the a-HfO2/crystalline Ir3Al interface, interfacial oxygen 4.5 nm⁻² was studied in ML-r2SCAN (remark: a learned potential made the glass), where its unrelaxed work of adhesion equals 2.87 J m⁻². Within ML-r2SCAN, the a-ZrO2/Co3Ir interface, interfacial oxygen 7 nm⁻² (remark: a learned potential made the glass) is found to have an unrelaxed work of adhesion of 2.52 J m⁻². Within ML-r2SCAN, the a-ZrO2/GaIr interface (remark: a learned potential made the glass) is found to have an unrelaxed work of adhesion of 1.35 J m⁻². Within ML-r2SCAN, the a-ZrO2/Be3Sb interface (remark: a learned potential made the glass) is found to have an unrelaxed work of adhesion of 2.41 J m⁻². the a-ZrO2/Sc3Hf interface was studied in ML-r2SCAN (remark: a learned potential made the glass), where its unrelaxed work of adhesion equals 4.93 J m⁻². Within ML-r2SCAN, the a-ZrO2/crystalline MoCoN2 interface, interfacial oxygen 4.5 nm⁻² (remark: a learned potential made the glass) is found to have an unrelaxed work of adhesion of 3.53 J m⁻². Re3Al on amorphous Al2O3 was studied in ML-r2SCAN (remark: a learned potential made the glass), where its unrelaxed work of adhesion equals 2.05 J m⁻². largely disordered Al3Ru on amorphous HfO2 was studied in ML-r2SCAN (remark: a learned potential made the glass), where its unrelaxed work of adhesion equals 2.49 J m⁻². the a-HfO2/largely disordered NiTi interface, interfacial oxygen 2 nm⁻² was studied in ML-r2SCAN (remark: a learned potential made the glass), where its unrelaxed work of adhesion equals 4.04 J m⁻². Within ML-r2SCAN, the a-HfO2/ScTa interface, interfacial oxygen 7 nm⁻² (remark: a learned potential made the glass) is found to have an unrelaxed work of adhesion of 3.42 J m⁻². Within ML-r2SCAN, the a-SiO2/SiTi interface (remark: a learned potential made the glass) is found to have an unrelaxed work of adhesion of 1.10 J m⁻². PtRe on amorphous ZrO2 with 4.5 O/nm² between them was studied in ML-r2SCAN (remark: a learned potential made the glass), where its unrelaxed work of adhesion equals 2.73 J m⁻².